The numbers that follow are not calculations or measurements: all are machine-learned estimates of what the specified method would give. Some random noise has been added.

The ML-estimated DFT-HSE06 data give the total binding energy (fully separated minus clustered, neutral charge states throughout) for a single C3PV defect in diamond-cubic Ge (Fd-3m) as about 1.9 eV.
Note on a complex of a lithium interstitial defect and a hydrogen interstitial defect (Liᵢ–Hᵢ) in cubic Sc₂O₃ (Ia3̄): binding energy Eb for neutral defects (positive means attraction) with ML-estimated DFT-HSE06 is about 0.6 eV.
Within ML-estimated DFT-HSE06, the pairing energy (positive if bound) for neutral pair from neutral constituents for Br on Si's site next to interstitial Au in diamond cubic Si (Fd-3m) comes to about 2.39 eV.
System: NiSi(111) covered first with a sheet density of 8.8e14 silicon atoms per cm² and then with Bi(0001) (remark: not checked against measurements); functional: ML-estimated DFT-r2SCAN; film-substrate work of separation (including relaxation, with the impurity remaining on the surface where it is more stable): 0.62 J m-2.
For a system consisting of a defect pair of Cd incorporated on the Sn sublattice and B in an interstitial position in α-SnO, the ML-estimated DFT-HSE06 binding energy (positive if they attract) (between neutral defects) is 1.0 eV.
With exchange and correlation described by ML-estimated DFT-r2SCAN, the relaxed adhesion energy (work per area to split the interface, minimized over which surface keeps the impurity) for the In(101)/LiF(001) interface after the addition of 12.7 atoms/nm² of sulfur (remark: not checked against measurements) is 0.25 J m-2.
